Provenance: each value below was estimated by a machine-learned model emulating the named method, and none was calculated or measured. Some random noise has been added.

Property: interfacial segregation energy (energy at the preferred interface site, taking the semiconductor interior as zero); system: aluminum on the Si sublattice at the Si(100) face beneath a layer of PdGe (remark: an idealized interface); estimated DFT-r2SCAN value: -0.9 eV.
The value we adopt for the estimated DFT-r2SCAN interface segregation energy (lowest-energy interface site minus semiconductor bulk site) of an interface between Eu (bcc) and Ge(100) containing a single indium atom replacing Ge (remark: an idealized interface) is -0.9 eV.
For the association energy for neutral pair from neutral constituents (energy cost of separating the pair) for the Sb-Li pair (Sb(Te)–Li(i)) in cadmium telluride (CdTe), the estimated DFT-HSE06 value is about 2.0 eV.
The estimated DFT-HSE06 data give the binding energy (positive if they attract) (between neutral defects) for the bromine–tellurium complex (Br_Ge–Te_Ge) in germanium as 2.0 eV.
With the estimated DFT-HSE06 functional, the complex binding energy for neutral defects (> 0 is attractive) for Zr on Ge's site next to interstitial O in zinc-blende SiGe (F-43m, an ordered alloy) works out to 1.96 eV.
The relaxed separation work that estimated DFT-r2SCAN assigns to the Ti(0001)/ScN(001) stack with an amount of carbon equivalent to 0.40 ML between the layers (remark: not checked against measurements) is 3.0 J m⁻².
In estimated DFT-r2SCAN, the segregation energy (final minus initial energy as the dopant leaves the semiconductor interior for the best interface site) associated with sulfur occupying one Si site at the interface between Tm and SiGe(110) (remark: an idealized interface) is -3.9 eV.
Here the binding energy Eb for neutral defects (positive means attraction) for interstitial Cu next to interstitial Mo in diamond-cubic Ge (Fd-3m) is given by estimated DFT-HSE06 as 0.5 eV.
The estimated DFT-HSE06 number for the pair binding energy (neutral defects, positive means attraction) of Al on Si's site next to Co on N's site in Si2N2O (Cmc21) is about 0.81 eV.
For interstitial Al next to interstitial vanadium in MgO (Fm-3m), the binding energy (positive if they attract) (between neutral defects) expected from estimated DFT-HSE06 is 3.1 eV.
Evaluating the segregation energy for zinc on a host lattice site at the interface between FeCo2Si and Si(110) (remark: an idealized interface) with estimated DFT-r2SCAN gives about -1.6 eV.
According to estimated DFT-HSE06, the association energy for neutral pair from neutral constituents (> 0 is attractive) for H incorporated on the N sublattice complexed with P incorporated on the N sublattice (H_N–P_N) in wurtzite gallium nitride (P63mc) equals 1.1 eV.
The pair binding energy for neutral defects (isolated defects minus complex) for the tin–ruthenium complex (Sn_Ge–Ru_i) in zinc-blende Si0.5Ge0.5 (chemically ordered alloy), according to estimated DFT-HSE06, is about 0.1 eV.
The estimated DFT-HSE06 functional places the pair binding energy (isolated defects minus complex) for neutral defects for Be on Ge's site next to N on Si's site in zinc-blende SiGe (F-43m, an ordered alloy) at 1.8 eV.
We consider a vacancy of Ti next to Sc on Ti's site in tetragonal SrTiO3 (I4/mcm), for which the estimated DFT-HSE06 E_bind (neutral defects, energy cost of separating the pair) is -1.5 eV.
The predicted relaxed work of adhesion for Pd(001) deposited over 2.6 atoms/nm² of boron on rutile-structured TiO2(110) (remark: this method failed a lab check: a work of adhesion's change between two substrates), using estimated r2SCAN+rVV10, is about 1.1 J m⁻².
The estimated r2SCAN+rVV10 prediction for the relaxed separation work of the Rh(111)/baddeleyite-structured ZrO2(-111) stack with chlorine at 9.0 atoms per nm² between the layers (remark: this method failed a lab check: a work of adhesion's change between two substrates) is 0.5 J m⁻².
